CaAl2ThO6 [I4/mmm], (100) surface by ML-r2SCAN -> specific surface energy 1.6 J/m^2
cubic AgIn5Te8 (silver indium telluride) [F-43m, No. 216] by ML-HSE06 -> formation energy -0.4 eV atom⁻¹